# ML estimates for real and hypothetical materials (not simulated directly)

ML-HSE gives C8H17BrN2 (P21) a predicted band gap E_g of 6.09 eV. ML-HSE predicts that Cl6Cs2NaZr (No. 225) has a predicted band gap E_g of 1.46 eV. ML-HSE predicts that Fe4GaSb (No. 189) has a predicted band gap E_g of 0.00 eV. ML-HSE gives BF10SnTl3 (No. 62) a predicted band gap E_g of 5.37 eV. ML-HSE gives In3MnO6 (Cmc21) a predicted band gap E_g of 1.91 eV. ML-HSE predicts that In5As3S3 (Pc) has a predicted band gap E_g of 1.18 eV. ML-DD-r2SCANH with spin-orbit coupling predicts that CsRbAg2Te2S6 (P21/m) has a predicted band gap E_g of 2.92 eV. ML-HSE predicts that In2S4Sr (No. 174) has a predicted band gap E_g of 2.88 eV.